Estimates, from a fitted model

ML-estimated energy gap [eV]
Ga3Se4: 2.15
Ca3Ta1.9Nb0.1O8: 4.68
Ce1 O6 Pt1 Sr2: 2.14
Nb1 O1 P1 [P2$_{1}$/c]: 1.08
Rh2(WO4)3: 2.02
Cu$_{2}$ZnSn$_{0.8}$Ge$_{0.2}$S$_{4}$ [I-4]: 1.58
Sr2MnS0.44O3.56 [I4/mmm]: 2.04
Mg2 O5 Tb2: 5.61